At the ML-r²SCAN+rVV10 with HSE06 band edges level, P-3m1 CaMg2N2(10-11)/Cm ScAl3N4(010) [wurtzite (11-20)] shows a valence offset (film less substrate) of 1.2 eV.

According to ML-r²SCAN+rVV10 with HSE06 band edges, Cd(0001)/1L ZrNCl (remark: this method failed a lab check) has an electron barrier of 0.1 eV.

At the ML-r2SCAN level, a neutral selenium vacancy in In4Sc5Se in Immm (selenium-rich environment) shows a formation energy of 4.3 eV.

At the ML model of the study of a defect (r²SCAN, against HSE06's band edges, with one trapped carrier's self-interaction removed) level, a hydrogen interstitial in SnAl2O4 in Ama2 (remark: further charges may be stable) shows a defect's formation energy in mid-gap, under the growth that favours it of 1.3 eV.

According to ML-r2SCAN, TaRuRhCu in I-4m2 has a formation energy of -0.3 eV/atom.

At the ML-r²SCAN+rVV10 level, Ge and Te on each other's sites in Ge10Bi7Te7 in C2/m (charge: 0) shows an energy to exchange two nearby atoms of 0.4 eV.

According to ML-r2SCAN, a (110)-oriented Zn4P6SN12 surface in I-43m (from the bulk band edges) has an ionization energy of 7.3 eV.

At the ML-r²SCAN+rVV10 level, P63/mmc NiSb(10-10) on I-42d CuInS2(110) (remark: this method failed a lab check) shows a work of separation of 0.7 J/m².

At the ML-r²SCAN with HSE06 band edges level, a ScNi/O-terminated diamond(111) stack (remark: this method failed a lab check) shows an electron barrier of 4.0 eV.

According to ML-r²SCAN with HSE06 band edges, gallium-site tungsten in Ga6MgCa2Si3N12 in P-1 (remark: further charges may be stable) has a transition level above valence band (+1/0) of 3.2 eV.

According to ML-r²SCAN+U and HSE06, MoMn2O5 in C2/c has a static dielectric constant of 26.

According to ML-r²SCAN+rVV10 with HSE06 band edges, a Cmcm ZrSi2(010)/P-3m1 BaMg2As2(0001) stack (remark: this method failed a lab check) has an electron barrier of 0.4 eV.